Machine-learning estimates, not calculations

compound; case; functional; remark; result
4H-carborundum; fluorine interstitial complexed with zinc substituting for carbon; ML-predicted HSE06; shallow levels aren't counted; charge-state transition level (2+/1+) referenced to the VBM 0.17 eV
monoclinic hafnium(IV) oxide; cobalt interstitial complexed with yttrium substituting for hafnium; ML-predicted HSE06; -; association energy (energy cost of separating the pair) for Y_Hf^{1-} + Co_i^{0} ⇌ (Y_Hf–Co_i)^{1-} 0.22 eV